Properties predicted by machine learning for real and hypothetical materials (not calculations).

* Tl₂Cr₃Co₂WF₁₉ (P2₁/c, monoclinic): ML-r²SCAN+U shifted to the HSE06 gap birefringence at 589 nm 0.0187
* Sc₄FeZr₃ (Pmn2₁, orthorhombic): ML-r²SCAN states at Fermi level with spin-orbit coupling 1.02 per eV per atom
* La₂Ni₂Al₃ (C2/m, monoclinic): ML-r²SCAN least unscreened plasma energy over polarisations 3.18 eV
* AlInAs₂(100) (P-4m2) [zincblende (110)] on top of GaAs(110) (F-43m), coincidence cell 4: ML-r²SCAN+rVV10 with HSE06 band edges conduction offset (film less substrate) -0.15 eV
* YRuPO (P4/nmm, tetragonal): ML-r²SCAN absorption of a small sphere in water (400 to 700 nm) 13.8 μm²/μm³
* HfGeO4 (I-4m2): ML-r²SCAN predicted gap slope with log volume -9.47 eV
* HfNi₉Ir₂ (P4/mmm, tetragonal): ML-r²SCAN spin polarisation of current 31 %
* ZrCu₃Si₂ (C2/m, monoclinic): ML-r²SCAN lowest plasmon 17.7 eV